Estimates, from a fitted model

# ML-estimated band-gap energy [electronvolts]; ML-estimated formation energy [eV/atom]; ML-estimated volume per atom V₀ [Å³]; ML-estimated high-frequency dielectric constant; ML-estimated thermal conductivity [W/(m K)]
MnSbO3, 2.48 -1.79 12.34 4.50 3.9
CsAl0.6Ga0.4Cl4, 6.36 -2.00 32.2 2.46 0.61
Al0.28Au0.0368O0.0032Ga0.68N, 3.10 -0.92 11.25 4.87 15
LiMg0.9Cd0.1P, 2.13 -0.86 18.32 6.6 5.0
CdSe0.02Te0.98, 1.47 -0.51 33.2 7.2 3.7
Li5PI2Se3 (Pnnm), 2.47 -1.05 24.1 4.51 0.8
YBr0.98I0.02O (Pmmn), 5.72 -3.29 21.6 3.71 3.5
Cd0.7Be0.3Te, 2.18 -0.47 29.7 7.1 1.9
MoSnRu, 0.20 -0.11 17.49 24.8 9
Na2Be2Zn2Si3O11, 6.07 -2.77 11.08 2.62 3.2
K3LaV2S8, 1.86 -1.39 26.8 4.91 1.0
Y2Hf0.78Sn0.22S5, 1.66 -2.06 20.4 7.7 1.2
TlAgF2, 3.23 -1.44 17.78 3.82 0.56
Ga2GeLi2Te6, 1.08 -0.54 29.3 8.0 1.6
Sc2AlCrO6, 3.56 -3.39 9.98 4.23 4.9
Cd6Se5H2, 1.60 -0.40 23.6 7.2 1.2